# ML estimates for known or invented materials (not first-principles results)

| compound | symmetry | functional | remark | result |
|---|---|---|---|---|
| Ta3NiAl2N | Fd-3m | ML-r2SCAN | - | ħω_p 2.03 eV |
| amorphous Hf0.9Al0.1O1.19N0.51/GaN | - | ML-r²SCAN with hybrid band edges | a learned potential made the glass; this method failed a lab check | conduction band offset (barrier for electrons) 1.17 eV |